Zr2Mn17 in Cm | ML-r²SCAN | imaginary relative permittivity (2nk) at 633 nm 22.0
orthorhombic CaTlPS4 in Pnma | ML-r2SCAN+rVV10 | B/G ratio 2.80
monoclinic Zn11NiLa in C2/m | ML-r²SCAN | color coordinate L* 84.3
monoclinic Ge7TiO16 in C2 | ML-r2SCANh | density 3.77 g/cm3
cubic Pd8La3Sb4 in Fm-3m | ML-r²SCAN | imaginary part of the dielectric constant due to interband transitions at 0.75 eV 37.3
orthorhombic Zn4TiLa in Pmmm | ML-r²SCAN | longitudinal acoustic velocity 4.57 km/s
orthorhombic AgCu2MgLa2 in Fmmm | ML-r²SCAN | magnetisation μ_0M 0.033 T
LaGaSnSi in Pmmm | ML-r²SCAN | density of states at the Fermi energy 0.431 per eV per atom